Properties predicted by machine learning for known or invented materials:

With ML-HSE06+SOC, we obtain for the interface of Mg₀.₁₂₅Cd₀.₁₈₇₅Zn₀.₆₈₇₅O with ZnO, coherently strained to (0001)-oriented Cd₀.₁₈₇₅Zn₀.₈₁₂₅O (remark: this method failed a lab check) an electron barrier from the first layer into the second of 0.23 eV.
Calculations on the (0 0 1) surface plane of AlMnF₅ (Cmcm) (from the bulk band edges) with ML-r²SCAN+U yield an ionization energy of 8.03 eV.
With ML-DFT-r2SCAN, we obtain for VLiRb₂S₄ (Fddd) a formation energy of -1.38 eV/atom.
With ML-HSE06+SOC, we obtain for the interface of In₀.₉₃₇₅Al₀.₀₆₂₅As₀.₈₇₅Sb₀.₁₂₅ with GaSb, coherently strained to (001)-oriented ZnTe (remark: this method failed a lab check) a hole barrier from the first layer into the second of -0.48 eV.
With ML-r²SCAN+rVV10, we obtain for CO glass (atomic ratio C:O = 74:26, 2.341 g/cc) (remark: a learned potential made the glass) a Young's modulus of 214 GPa.
With ML-PBEsol+SOC, we obtain for IrSn₈In₃LaBa₃ (Cmcm) a phonon-limited resistivity at 300 K of 74 μΩ cm.
Calculations on the (0 0 1) surface plane of ZrPbS₄ (I4₁/a) with ML-r²SCAN+rVV10 yield a surface energy of 0.41 J/m2.
With ML-r²SCAN+rVV10 with HSE06 band edges, we obtain for Fm-3m Li3Sb(110) on P-3m1 SrMg2Bi2(10-11) a valence offset (film less substrate) of -0.33 eV.
With ML-HSEsol, we obtain for SnZr₃O₈ (P1) a predicted band gap of 5.18 eV.
With ML-DFT-r2SCAN, we obtain for Co₂Ga₅V₂Sc₅La₁₀ (C2) a predicted band gap of 0.00 eV.
Calculations on ZnW₂Nb₄Ti (P4mm) with ML-DFT-r2SCAN yield a predicted band gap of 0.00 eV.
Calculations on a Ge dopant on a P site (GeP) in RuP₄ (P1̄) (in the growth regime where the defect forms most readily) with ML-r²SCAN with HSE06 band edges (remark: further charges may be stable) yield a formation energy with Fermi level in mid gap of 0.64 eV.